# Learned estimates of DFT results for possibly hypothetical materials (not first-principles results)

At the ML-r2SCAN+rVV10 level, Y$_{5}$Pu$_{10}$Tl$_{15}$Se$_{18}$S$_{12}$ (space group P2) shows a G-modulus of 20.9 GPa.